Estimated by a model fitted to DFT

trigonal Sm₂O₂S (0001) grown on PuBr3-type DyCl₃ (021) / ML-estimated r²SCAN+rVV10 / work of separation 0.7 J/m²
cubic LuPd (110) grown on cubic YB₆ (110) / ML-estimated r²SCAN+rVV10 / work of separation 2.9 J/m²
Fd-3m LaNi2(100) on Pnnm PtGe2(010) / ML-estimated r²SCAN+rVV10 / work of separation 2.8 J/m²
Pm-3n Mo3Si(110) on P4/nmm BaHI(001) / ML-estimated r²SCAN+rVV10 (remark: this method failed a lab check: work of separation) / work of separation 0.8 J/m²